Properties predicted by machine learning.

Pd20As7 [P2/m, no. 10]
functional: ML-r2SCAN+rVV10
cohesive energy Ec: 4.41 eV per atom